Machine-learning estimates (not first-principles results):

ML-DFT-r2SCAN gives the (100) surface of Li4Mg3O5 [C2] an ionization potential of 4.6 eV.